Values estimated by a neural network for possibly hypothetical materials (not calculations):

ML-HSE06 run on Rb2LiAlI6 [#10] finished: predicted band gap = 3.36 eV